rhombohedral Ba₃N₁₂Na₂Ra₂Sc₆Sr₃ [#166], (011̄2) facet | ML-r²SCAN | γ_surf: 0.7 J m-2
orthorhombic B₂Be₂O₅ [#44] | ML-r²SCAN | r2SCAN electronic dielectric constant: 3.0